Rough figures, taken from calculations and perturbed at random

Task: estimate the approximate HSE06 result for the Mg_Hf-Sn_Hf pair in monoclinic HfO2 (P21/c).
Answer: binding energy for Mg_Hf(0) + Sn_Hf(0) → Mg_Hf–Sn_Hf(0) 0.32 eV

Q: What does approximate HSE06 give for an O_i interstitial in α-Al2O3?
A: The transition level above valence band (0/-2) is 3.86 eV.

Task: estimate the approximate HSE06 result for the La-on-Zr substitution next to Si on the Zr sublattice in m-ZrO2.
Answer: binding energy of the neutral pair 1.39 eV